Output of a DFT surrogate for materials that may not exist:

Within ML-r²SCAN+rVV10, Fm-3m CoSi2(111) on R-3c Al2O3(01-12) (remark: this method failed a lab check) is found to have an interface separation energy of 1.29 J/m^2.
PuGeF6 (R3) was studied in ML-DFT-r2SCAN, where its formation enthalpy equals -3.20 eV per atom.
Within ML-DFT-HSE06, TbLiW2O8 (Cmcm) is found to have an optical permittivity ε_opt of 3.54.
N vacancy migration in YAcN2 (Pna2_1) (ion charge: -3, path: the easiest) was studied in ML-r²SCAN on a learned potential's paths, where its activation energy for migration equals 1.38 eV.
A neutral Sr monovacancy (VSr) in Sr6Mg6Bi2As6Ru2Se5 (P2_1/c) (Sr-rich chemical potentials) was studied in ML-DFT-r2SCAN, where its formation energy equals 4.30 eV.
Within ML-DFT-r2SCAN, the interchange of one Al atom and one Zn atom in Al2ZnO4 (Fd-3m) (charge: 0) is found to have a site-exchange energy for two neighboring atoms of 0.76 eV.
Within ML-DFT-r2SCAN, K2AgLaCl6 (Fm-3m) is found to have an ε∞ (r2SCAN) of 2.89.
the interface of CdTe with Hg0.3125Cd0.6875S0.0625Te0.9375, (001) orientation, at the in-plane lattice constant of CdTe was studied in ML-HSE06 + spin-orbit coupling (remark: this method failed a lab check), where its barrier height for electrons going from CdTe to Hg0.3125Cd0.6875S0.0625Te0.9375 equals -0.48 eV.
Within ML-r²SCAN+rVV10, BaMnN (Cmcm) is found to have a K0 of 42.1 GPa.
Y3LuAl3Ge2 (P-62m) was studied in ML-DFT-r2SCAN, where its K0 equals 81 GPa.
Ti2Si2Ni2GeAu8 (Pm) was studied in ML-DFT-r2SCAN, where its predicted band gap equals 0.00 eV.
Within ML-DFT-r2SCAN, Ho2SnS5 (Pbam) is found to have a low-frequency dielectric constant of 18.6.
Within ML-r²SCAN with HSE06's shift, amorphous Sb60Ge5Ti22Se13 (remark: a learned potential made the glass; this method failed a lab check) is found to have a predicted optical band gap (Tauc) of 0.85 eV.
a-Zr0.08Se0.38S0.54 was studied in ML-r²SCAN with HSE06's shift (remark: a learned potential made the glass; this method failed a lab check), where its predicted optical band gap (Tauc) equals 1.73 eV.
A (103) slab of MgCu7Ge2 (I4/mmm) was studied in ML-DFT-r2SCAN, where its work function Φ equals 4.34 eV.
Within ML-r²SCAN+rVV10, a-Zn0.66Ge0.19Ga0.15O1.27 (remark: a learned potential made the glass) is found to have a Young's modulus of elasticity of 88 GPa.